Estimates for ideal, clean interfaces

PdTe(101̄1) on top of NbAs(101) | estimated r2SCAN+rVV10 | W_sep 1.9 J m⁻²
MgCu₂(100) on top of CaSO₄(010) | estimated r2SCAN+rVV10 (remark: this method failed a lab check: work of separation) | W_sep 0.7 J m⁻²
Au(111) on a Ta₂Si(101) (CuAl2 structure) substrate | estimated r2SCAN+rVV10 (remark: this method has passed no lab check, and failed one on pairs that react) | W_sep 3 J m⁻²
Pt₃Ge(112) on top of NbAu₂(101̄0) | estimated r2SCAN+rVV10 | W_sep 4.7 J m⁻²
Pt(111) on a SiO₂(110) (rutile structure) substrate | estimated r2SCAN+rVV10 (remark: this method failed a lab check: a work of adhesion's change between two substrates) | W_sep 0.7 J m⁻²
V₂AlC(0001) on top of Bi₂Ir₂O₇(111) | estimated r2SCAN+rVV10 | W_sep 4.7 J m⁻²
Tl(0001) on a WB(112) (α-MoB structure) substrate | estimated r2SCAN+rVV10 (remark: this method has passed no lab check, and failed one on pairs that react) | W_sep 1.5 J m⁻²
TiSi₂(001) (Fddd) on top of BaGeO₃(001) | estimated r2SCAN+rVV10 (remark: this method failed a lab check: work of separation) | W_sep 1 J m⁻²